Estimates from a network trained on simulations for materials that may not exist (not first-principles results).

Formula & Symmetry & Method & Result \\
\hline
MnSe2O4 & Fd-3m & ML-r2SCAN+rVV10 & net magnetization 0.002 T \\
CaIrGaSi & No. 12 & ML-r²SCAN & interband part of Im ε(ω) at a photon energy of 2 eV 12.6 \\